Neither calculated nor measured, every value below is a machine-learned model's estimate of what the named method would find. Some random noise has been added.

For reference, the estimated r2SCAN interfacial dopant segregation energy for a substitutional Zn atom at the buried interface of HfN-covered Si(111) (remark: an idealized interface) is -1.39 eV.
System: the amorphous Zr0.6Tm0.4O1.54N0.17/Si(001) heterointerface hosting substitutional Te (remark: an idealized interface; a learned potential made the glass); functional: estimated r2SCAN; interface segregation energy: about -1.54 eV.
For the segregation energy (energy change on moving the dopant from inside the semiconductor to its most stable interface site) of a single Mo interstitial at the plane of contact between WGe2 (MoSi2 type) and Ge(111) (remark: an idealized interface), estimated r2SCAN yields -2.69 eV.
Estimated r2SCAN | the Ir/Si(111) interface with one Cl atom in an interstitial position (remark: an idealized interface) | best-site segregation energy | about -2.9 eV
Using estimated r2SCAN, we find that the segregation energy (negative when the best interface site is more stable than a site inside the semiconductor) for one Sb atom in place of a host Ge atom at the interface of Ge(110) with an overlayer of Ag (fcc) (remark: an idealized interface) is -1.47 eV.
With estimated r2SCAN, the segregation energy (negative when the best interface site is more stable than a site inside the semiconductor) for Zr at an interstitial site at the interface that Si(111) forms with LaOs2 (remark: an idealized interface) is about -1.98 eV.
We report the estimated r2SCAN minimum segregation energy (interface minus semiconductor interior, at the most favourable site) for an interstitial Ti atom at the Si(110) face beneath a layer of NiB (remark: an idealized interface) as -2.0 eV.
The predicted segregation energy per dopant atom for the CaSi (CrB type)/Si(110) heterointerface hosting Ge at a site normally held by Si (remark: an idealized interface), using estimated r2SCAN, is 0.2 eV.
Estimated r2SCAN | an interstitial Ni atom where Nb3Rh meets Si(001) (remark: an idealized interface) | segregation energy (negative when the best interface site is more stable than a site inside the semiconductor) | -1.3 eV
The segregation energy (energy change on moving the dopant from inside the semiconductor to its most stable interface site) obtained with estimated r2SCAN for the Ta_i defect at the buried interface of Eu-covered SiGe(001) (remark: an idealized interface) is -3.0 eV.
